Estimates for ideal, clean interfaces

We ran ML-predicted r2SCAN+rVV10 on AuZn(111) (Pm-3m) deposited on Cu3PSe4(010) (Pmn21) (remark: this method failed a lab check: work of separation) and found that its work of separation is 1.04 J/m^2. When Pm-3m HoTl(110) on Pm-3m HoHg(111) is calculated with ML-predicted r2SCAN+rVV10, the work of separation is 2.01 J/m^2. We ran ML-predicted r2SCAN+rVV10 on Yb(111) (Fm-3m) deposited on FeRh(110) (Pm-3m) and found that its work of separation is 2.38 J/m^2. When RhSi(111) (P213) deposited on YB6(111) (Pm-3m) is calculated with ML-predicted r2SCAN+rVV10, the work of separation is 2.68 J/m^2. When CuAlO2(11-20) (P63/mmc) deposited on BiTaO4(010) (Pnna) is calculated with ML-predicted r2SCAN+rVV10, the work of separation is 1.06 J/m^2. When TbVO4(100) (I41/amd) deposited on NdCuS2(001) (P21/c) is calculated with ML-predicted r2SCAN+rVV10, the work of separation is 0.91 J/m^2. We ran ML-predicted r2SCAN+rVV10 on ScB2(0001) (P6/mmm) deposited on Nb(110) (Im-3m) and found that its work of separation is 7.36 J/m^2. We ran ML-predicted r2SCAN+rVV10 on TaB2(0001) (P6/mmm) deposited on Sb2TeSe2(0001) (R3m) (remark: this method failed a lab check: work of separation) and found that its work of separation is 2.52 J/m^2. When WC(10-10) (P-6m2) deposited on NbAu2(11-20) (P6/mmm) is calculated with ML-predicted r2SCAN+rVV10, the work of separation is 3.97 J/m^2. When TaMoN(001) (P4/nmm) deposited on CsO(011) (Immm) is calculated with ML-predicted r2SCAN+rVV10 (remark: this method failed a lab check: work of separation), the work of separation is 0.41 J/m^2. When Co2AlSi2(0001) (P-3m1) deposited on CdCl2(0001) (R-3m) is calculated with ML-predicted r2SCAN+rVV10 (remark: this method failed a lab check: work of separation), the work of separation is 0.26 J/m^2. We ran ML-predicted r2SCAN+rVV10 on the Ti(0001)–polar orthorhombic hafnia-structured HfO2(100) interface (remark: this method failed a lab check: a work of adhesion's change between two substrates) and found that its work of separation is 3.08 J/m^2. When YZn(100) (Pm-3m) deposited on Ta3I7(001) (Cmce) is calculated with ML-predicted r2SCAN+rVV10 (remark: this method failed a lab check: work of separation), the work of separation is 0.87 J/m^2. When NiGe(101) (Pnma) deposited on Zn3Mo2O9(001) (P21/m) is calculated with ML-predicted r2SCAN+rVV10 (remark: this method failed a lab check: work of separation), the work of separation is 1.16 J/m^2. We ran ML-predicted r2SCAN+rVV10 on LaCuO3(01-12) (R-3c) deposited on HoTl(110) (Pm-3m) and found that its work of separation is 5.66 J/m^2. We ran ML-predicted r2SCAN+rVV10 on ZrTe(10-10) (P-6m2) deposited on Si(110) (Fd-3m) (remark: this method failed a lab check: work of separation) and found that its work of separation is 0.89 J/m^2. When AuSn4(010) (Ccce) deposited on HfIr3(111) (Pm-3m) is calculated with ML-predicted r2SCAN+rVV10, the work of separation is 2.78 J/m^2. We ran ML-predicted r2SCAN+rVV10 on CaP(10-10) (P-62m) deposited on CeO2(110) (Fm-3m) and found that its work of separation is 1.88 J/m^2. When V3S(100) (I-42m) deposited on ZrW2(110) (Fd-3m) is calculated with ML-predicted r2SCAN+rVV10, the work of separation is 4.58 J/m^2. We ran ML-predicted r2SCAN+rVV10 on P63/mmc Dy(10-10) on Fm-3m BaF2(110) (remark: this method failed a lab check: work of separation) and found that its work of separation is 0.89 J/m^2. When LaCd(100) (Pm-3m) deposited on Gd3BiO3(100) (C2/m) is calculated with ML-predicted r2SCAN+rVV10 (remark: this method failed a lab check: work of separation), the work of separation is 2.04 J/m^2. We ran ML-predicted r2SCAN+rVV10 on Fm-3m YSe(100) on Fm-3m Mg2Sn(110) (remark: this method failed a lab check: work of separation) and found that its work of separation is 0.74 J/m^2. When Sb(0001) on NiSi2(111) (fluorite structure) is calculated with ML-predicted r2SCAN+rVV10 (remark: this method has passed no lab check, and failed one on pairs that react), the work of separation is 0.66 J/m^2. When C2/m CuAl(11-2) on R-3m KBiS2(10-14) is calculated with ML-predicted r2SCAN+rVV10 (remark: this method failed a lab check: work of separation), the work of separation is 1.01 J/m^2. When P6422 TaSi2(10-11) on R-3m RbErS2(0001) is calculated with ML-predicted r2SCAN+rVV10 (remark: this method failed a lab check: work of separation), the work of separation is 0.38 J/m^2. We ran ML-predicted r2SCAN+rVV10 on MoSi2(101) (I4/mmm) deposited on MgCu2(111) (Fd-3m) and found that its work of separation is 3.37 J/m^2. When TlI(010) (Cmcm) deposited on ZnSiO3(100) (C2/c) is calculated with ML-predicted r2SCAN+rVV10, the work of separation is 1.02 J/m^2. We ran ML-predicted r2SCAN+rVV10 on LaN(100) (Fm-3m) deposited on MoS2(0001) (P63/mmc) and found that its work of separation is 0.68 J/m^2. We ran ML-predicted r2SCAN+rVV10 on Pd3S(001) (Cmcm) deposited on Ti5Si3(10-10) (P63/mcm) and found that its work of separation is 4.56 J/m^2. We ran ML-predicted r2SCAN+rVV10 on MgF2(110) (P42/mnm) deposited on Ca3SiO(100) (Pnma) and found that its work of separation is 0.92 J/m^2. We ran ML-predicted r2SCAN+rVV10 on CoSi(110) (P213) deposited on B6As(10-11) (R-3m) (remark: this method failed a lab check: work of separation) and found that its work of separation is 2.66 J/m^2. When Fm-3m ScSb(100) on R-3m Cs2O(0001) is calculated with ML-predicted r2SCAN+rVV10 (remark: this method failed a lab check: work of separation), the work of separation is 0.47 J/m^2.